These calculated values have been blurred a little, so none is exact.

Modelling Pnma La2TiO5(001) on Fm-3m SnTe(110) with approximate r2SCAN+rVV10 with HSE06 band edges, one finds that the conduction-band offset (La₂TiO₅ minus SnTe) is 1.56 eV.
For the complex formed by a silicon substitutional on lanthanum and a zirconium substitutional on lanthanum in hexagonal lanthanum oxide, the metastable charge-state transition level (+/2+) under the CBM expected from approximate HSE is about 0.09 eV.
For the Sn_Si defect coordinated to 1 Ti and 4 Si at site 4 in plane 2 of Si/a-Ti₀.₅₀Si₀.₅₀ junction sample 15, we find the approximate r2SCAN (VASP, relaxed, force limit: 0.01, spin orbit: False) E_seg (bulk → site) to be about -0.35 eV.
Within approximate r²SCAN, the E(d = 4.31 Å) − E(nearest pair) for q = +1 (lowest found) for the complex formed by a fluorine substitutional on oxygen and a germanium substitutional on zirconium in m-zirconia comes to 0.06 eV.
Entry for As for Ge in the film (site 3, with 1 Ti and 3 Si as neighbours) at a contact of amorphous Ti0.50(Si,Ge)0.50 on Si0.5Ge0.5, sample 7: approximate r2SCAN (Ansatz, unrelaxed) E_seg (bulk → site) = -0.96 eV.
Next is a-Ti₀.₅₀Si₀.₅₀/Si (wide contact sample 6, dopant: B_Si, plane 3, site 5, NN: 4 Si), where approximate HSE06 + SOC puts the E_seg (bulk → site) at -0.80 eV.
Going by approximate r²SCAN, the energy of segregation to the interface from within GaAs for substitutional Te on the As site at the AlAs/GaAs(001) interface (1.56×10¹⁴ per cm²) should be about 0.1 eV.
The approximate r²SCAN prediction for the metastable charge-state transition level (−/0) referenced to the VBM of Si on C's site next to interstitial F in 4H-SiC (P63mc) is about 1.1 eV.
The predicted highest saddle-point energy for solute jumps for diffusion of oxygen-site fluorine via oxygen vacancies in corundum alumina (charge state +3) (remark: The guest and the vacancy have formal charges of one sign, so they may repel, and be kept together only by the definition), using approximate r²SCAN, is 0.94 eV.
Going by approximate HSE, the ΔE_m ([0 1 0] direction) for migration of the bromine interstitial in ordered crystalline IGZO (charge state -1) (remark: r2SCAN's barrier changed by -0.40 eV from the smaller supercell to the larger, so it may not be converged in the cell's size; In r2SCAN another form that isn't compact lies up to 0.2 eV below the one that the barrier counts from) should be about 1.1 eV.
